These calculated values have been blurred a little, so none is exact

Formula  Symmetry  Case  Theory  Remark  Result
monoclinic HfO2  P21/c  Mg at a site normally held by Hf in the first coordination shell of an empty O lattice site  approximate HSE06  the host may rearrange around Mg_Hf–v_O(+2)  energy lowering upon pairing, Mg_Hf(0) + v_O(+2) → Mg_Hf–v_O(+2) 0.73 eV
HfZrO4  Pc  Y_Zr-Y_Zr pair, an ordered alloy  approximate HSE06  -  neutral complex dissociation energy 0.74 eV